Al0.3125Ga0.6875As0.375Sb0.625/AlSb heterostructure, (001) orientation, at the in-plane lattice constant of In0.125Al0.875Sb
functional: ML-HSE06 with spin–orbit coupling
remark: this method failed a lab check
hole barrier from the first layer into the second: 0.3 eV